Estimates, from a fitted model

For each compound: ML-estimated band-gap energy [electron-volts]; ML-estimated Debye temperature [kelvin]; ML-estimated ε_∞
KRb3Mo2O8, 4.76 226 2.75
PrAsPbSe4 (Pna2_1, No. 33), 1.11 186 11.0
KMgBi0.2Sb0.8F, 1.21 247 5.7
Li0.5GeBa1.645Eu0.105S4, 2.36 240 4.63
Cd0.99Zn0.01Te, 1.50 160 7.2
PbC4O6, 3.52 247 3.29
NaZn2O2, 2.91 396 3.74
RbI0.97Cl0.03 (Fm-3m), 5.95 109 2.59
La0.5Er0.5H2.9, 2.21 392 7.8
Bi1.5Sb0.5Te1.23Se1.77, 0.23 174 29.7
C4S2IN2Cl, 2.88 167 3.88
GeWO4 (P2_13, No. 198), 2.82 306 3.81
Tb(AlSe2)3, 2.38 242 6.0
AgZnInS3, 2.25 238 5.7
RbTbMgS3, 3.56 259 4.30
Ga2Se2.43Te0.57, 2.02 224 6.6
Tb6Hf2Se13, 0.82 244 9.5
O7ReY3, 1.24 468 4.67
Zn0.98Zr0.02O, 3.33 425 3.72
Rb3As0.6P0.4 (P6_3/mmc, No. 194), 0.73 138 6.3
Hf3InN3O3, 2.92 427 5.8
Cr0.06In1.94O3, 3.18 422 4.05
CsLu4CdPO10, 4.74 349 3.46
SbI4O12, 3.47 230 4.39
MgGeCu2Se3S, 1.88 267 7.1
MgIn2TeS3, 2.36 216 5.7
CsYS2, 3.89 268 4.57
Er2Yb2Lu2Si6Te21, 0.76 164 9.3
Cu3Ta2PO11, 2.68 402 3.97
Ba3Er2P4Se16 (Pbcn, No. 60), 2.15 184 5.9
Rb2.3Dy2Cu1.7Se5, 1.76 198 5.6
Ga2Te2.29Se0.71 (F-43m, No. 216), 1.17 206 8.4